Estimates, from a fitted model

For each compound: ML-estimated energy gap [electron-volts]; ML-estimated compression modulus [GPa]
Ba2Si0.7Ge0.3Se4: 2.49 33
Cs3Bi2F9: 4.78 22
Si2NiN2O2: 3.46 130
Ca1.1Sr0.001Cl0.899I (Pnma): 5.88 19
HgAs2: 0.53 35
ZrAl2Ga4Te5S6: 1.60 33
Li0.3Tl0.7GaSe2 (I-42d): 2.12 31
La3Li0.7Cu0.3SnSe7: 1.67 51
Zn0.26Mn0.74Ga2Se4 (I-4): 2.53 45
Cu2ZnSn0.99Ge0.01S4 (I-4): 1.52 71
Pb3Mg0.94Ni0.06Nb2O9: 3.33 110
CsEuGeS4: 1.83 25
CuGa2S4 (P-3m1): 1.66 50
LaB0.98Ce0.02S3: 2.82 57
Sn0.5Ge0.5Se: 0.95 37
Eu2Y6Lu2Se15: 1.26 66